Crystal, Space group, System, Functional, Result
Al₁₂NiSc₄, Im3̄m, -, ML-r2SCAN meta-GGA, bulk resistivity × electron mean free path 27.7 ×10⁻¹⁶ Ω m²
C₅Co₃Pt₃Se₈V₄, P6₃/mmc, -, ML-r2SCAN meta-GGA, spin polarisation of the current 2 %
C28H24N2O2S, C2, -, ML-r2SCAN+rVV10, elastic constant C11 16 GPa
ordered CaSe₀.₇₅S₀.₂₅, R3̄m, -, ML-r2SCAN+rVV10, minimum phonon thermal conductivity 0.787 W/(m·K)
Li6Mn4TeF12, I-43m, -, ML-r2SCAN+U, "predicted direct band gap deformation potential ∂E_g,dir/∂ln V -1.71 eV"
CrAsSe3S, C2/m, -, ML-r2SCAN+rVV10, F_vib including zero-point energy at 1000 K -393 meV per atom
BaNO₅Ti₂Y, P1, -, ML-r2SCAN meta-GGA, predicted lowest direct bandgap 2.12 eV
AgAs₂Cu₂KNa₂, C2/m, point defect V_Ag⁰, ML-r2SCAN meta-GGA, change in total cell magnetization due to one vacancy 0.473 Bohr magnetons